ML-r2SCAN and r2SCAN+rVV10 gives triclinic Cd$_{3}$HgTeSe$_{3}$ (P$\bar{1}$, no. 2) a static dielectric constant κ of 12.9.

ML-r2SCAN+U and HSE06 predicts that monoclinic AuSrF$_{5}$ (C2/c, no. 15) has a static dielectric constant κ of 4.93.

ML-r2SCAN and r2SCAN+rVV10 gives NbOI3 (P4/nmm) a static dielectric constant κ of 12.5.

ML-r2SCAN and HSE06 predicts that Ga2Ti2Sn2O9 (Pbcn) has a static dielectric constant κ of 30.1.

ML-HSE06 gives monoclinic Ti$_{2}$SnZrSr$_{2}$O$_{10}$ (P2$_{1}$/c, no. 14) a static dielectric constant κ of 28.4.

ML-r2SCAN predicts that tetragonal TaFr$_{2}$OCl$_{5}$ (I4mm, no. 107) has a static dielectric constant κ of 6.23.

ML-r2SCAN+U and HSE06 predicts that V4S7F5 (P1) has a static dielectric constant κ of 9.8.

ML-r2SCAN and HSE06 predicts that tetragonal InLiCl$_{4}$ (I4$_{1}$/a, no. 88) has a static dielectric constant κ of 6.36.

ML-r2SCAN predicts that monoclinic Zn$_{2}$Li$_{3}$AsO$_{6}$ (C2/m, no. 12) has a static dielectric constant κ of 17.7.

ML-r2SCAN+U, with HSE06's ε∞ gives Sr2FeO3 (P-3m1) a static dielectric constant κ of 17.5.

ML-r2SCAN+U and HSE06 gives Cr2Ti3GeO11 (P-1) a static dielectric constant κ of 24.6.

ML-r2SCAN predicts that SrZnAsO (P-3m1) has a static dielectric constant κ of 12.2.

ML-r2SCAN, with HSE06's ε∞ gives Cr8O21 (P1) a static dielectric constant κ of 7.2.

ML-r2SCAN and r2SCAN+rVV10 gives orthorhombic AgC$_{4}$N$_{3}$ (Ima2, no. 46) a static dielectric constant κ of 4.95.

ML-r2SCAN and r2SCAN+rVV10 predicts that orthorhombic Ni$_{3}$Rb$_{2}$Se$_{4}$ (Fmmm, no. 69) has a static dielectric constant κ of 9.3.

ML-r2SCAN and r2SCAN+rVV10 gives triclinic Pb$_{2}$Sn$_{3}$Mn$_{5}$Ba$_{5}$S$_{20}$ (P1, no. 1) a static dielectric constant κ of 15.8.

ML-r2SCAN+U and PBEsol+U gives orthorhombic BaMnO$_{4}$B (Pnma, no. 62) a static dielectric constant κ of 13.2.

ML-r2SCAN+U and HSE06 gives AlCu(SO4)(OH)3 (Pnma) a static dielectric constant κ of 6.54.

ML-r2SCAN predicts that Zn4PtZr3O12 (P-1) has a static dielectric constant κ of 21.2.

ML-PBE0 predicts that cubic BeH$_{2}$ (P2$_{1}$3, no. 198) has a static dielectric constant κ of 5.48.

ML-r2SCANh gives USiPt4S6 (Cc) a static dielectric constant κ of 16.6.

ML-r2SCAN and r2SCAN+rVV10 gives rhombohedral NdRbS$_{2}$ (R$\bar{3}$m, no. 166) a static dielectric constant κ of 11.7.

ML-r2SCAN and r2SCAN+rVV10 predicts that triclinic In$_{2}$TlAc$_{4}$KTe$_{7}$Se$_{3}$ (P$\bar{1}$, no. 2) has a static dielectric constant κ of 15.9.

ML-r2SCAN gives orthorhombic CuHfBa$_{3}$N$_{4}$ (Pnna, no. 52) a static dielectric constant κ of 20.3.

ML-r2SCAN+U and HSE06 predicts that rhombohedral VW$_{2}$AlO$_{6}$ (R3, no. 146) has a static dielectric constant κ of 14.1.

ML-r2SCAN gives K2Cu2GeS4 (P2/c) a static dielectric constant κ of 9.4.

ML-r2SCAN gives orthorhombic NbZr$_{2}$Y$_{4}$LiO$_{13}$ (Pnma, no. 62) a static dielectric constant κ of 25.2.

ML-r2SCAN and r2SCAN+rVV10 gives orthorhombic RbI$_{3}$ (Pnma, no. 62) a static dielectric constant κ of 8.2.

ML-PBE0 predicts that monoclinic Hf$_{2}$Nd$_{2}$O$_{7}$ (C2/m, no. 12) has a static dielectric constant κ of 10.4.

ML-r2SCAN and r2SCAN+rVV10 predicts that rhombohedral Cu$_{2}$TeBr$_{6}$ (R$\bar{3}$, no. 148) has a static dielectric constant κ of 11.4.

ML-r2SCANh gives cubic ErLiSe$_{2}$ (Pm$\bar{3}$n, no. 223) a static dielectric constant κ of 22.7.

ML-r2SCAN+U+rVV10 and HSE06 gives orthorhombic CoYB$_{2}$O$_{6}$ (P2$_{1}$2$_{1}$2$_{1}$, no. 19) a static dielectric constant κ of 10.2.